These notes report only estimates from a machine-learned model of what the named methods would give, not calculations or measurements. Some random noise has been added.

Q: What is the ML-estimated r2SCAN best-site segregation energy for S on the Si sublattice at the interface of Si (001) with an overlayer of Mo3Ga (remark: an idealized interface)? A: -2.9 eV.
The value we adopt for the ML-estimated r2SCAN segregation energy (final minus initial energy as the dopant leaves the semiconductor interior for the best interface site) of an extra Hf atom between lattice sites at the buried interface of LaGe (relaxed from COD 7222537)-covered Si (111) (remark: an idealized interface) is -1.66 eV.
Applied to a single N interstitial where Y2Au meets Ge (001) (remark: an idealized interface), ML-estimated r2SCAN gives the solute segregation energy (energy with the dopant at its preferred interface site less that with it in the semiconductor) as -4.0 eV.
Within ML-estimated r2SCAN, the segregation energy (final minus initial energy as the dopant leaves the semiconductor interior for the best interface site) for one B atom in an interstitial position at the LaZn/Si (001) interface (remark: an idealized interface) comes to -3.5 eV.
Within the ML-estimated r2SCAN approximation, the bulk-to-interface transfer energy (dopant energy at the best interface site minus that in the semiconductor) for Nb3Ge (A15) on Si (001) with interstitial H at the interface (remark: an idealized interface) takes the value -1.3 eV.
The entry for interstitial Al at the interface between V and SiGe (110) (remark: an idealized interface) records the ML-estimated r2SCAN interface segregation energy (referenced to the dopant inside the semiconductor, negative if the best interface site attracts it) as -2.78 eV.
At the ML-estimated r2SCAN level, the segregation energy (negative when the best interface site is more stable than a site inside the semiconductor) for Zr at an interstitial site at the plane of contact between AuSn and Si (001) (remark: an idealized interface) is about -2.1 eV.
For the segregation energy (negative when the best interface site is more stable than a site inside the semiconductor) of Ag at an interstitial site in the interfacial region of Hf5Si3/Si (111) (remark: an idealized interface), ML-estimated r2SCAN yields about -1.2 eV.
The ML-estimated r2SCAN number for the dopant segregation energy (positive if the dopant prefers the semiconductor interior to every interface site) of an extra Al atom between lattice sites located at the Si (001)/Sc0.9Hf0.1O1.55 boundary (remark: an idealized interface; a learned potential made the glass) is about -3.5 eV.
Going by ML-estimated r2SCAN, the segregation energy (best interface site versus semiconductor bulk, negative values favour pile-up) for one Pd atom in an interstitial position at the Si (110) face beneath a layer of CoSi (remark: an idealized interface) should be -1.74 eV.
The table lists the ML-estimated r2SCAN segregation energy for the Zr_i defect at an interface site in the Ni2Ge/Si (110) stack (remark: an idealized interface) as about -2.40 eV.
In ML-estimated r2SCAN, the segregation energy (minimum dopant energy over interface sites minus its energy within the semiconductor) associated with Er3Si5 on Ge (110) with the Te-on-Ge substitution at the interface (remark: an idealized interface) is -3.41 eV.
Modelling Nb at an interstitial site at the plane of contact between ScGe and SiGe (110) (remark: an idealized interface) with ML-estimated r2SCAN, one finds that the energy of segregation (dopant at the optimal interface site minus dopant in the semiconductor) is -1.3 eV.
Entry for substitutional Ga on the Si site located at the Si (110)/Hf2Cu (relaxed from COD 1524980) boundary (remark: an idealized interface): ML-estimated r2SCAN segregation energy (minimum dopant energy over interface sites minus its energy within the semiconductor) = -0.92 eV.
